Surrogate-model predictions

| compound | symmetry | system | theory | remark | result |
|---|---|---|---|---|---|
| bixbyite In2O3 | Ia-3 | interstitial H next to interstitial vanadium (V, which isn't a vacancy) | ML-HSE06 | shallow levels aren't counted | ε(0/+) − E_v 2.59 eV |
| rhombohedral LaAlO3 | R-3c | P_Al-Sc_Al pair | ML-HSE06 | shallow levels aren't counted | transition level for +2/0 relative to the VBM 4.38 eV |
| diamond cubic Si | - | complex of Pt in place of one Si atom and interstitial Cl | estimated HSE06 | shallow levels aren't counted | ε(+1/0) referenced to the valence band edge 0.58 eV |
| zinc-blende SiGe | F-43m | C on Si's site next to interstitial N, an ordered alloy | ML-predicted HSE06 | shallow levels aren't counted | E(0/-1) − E_VBM 0.62 eV |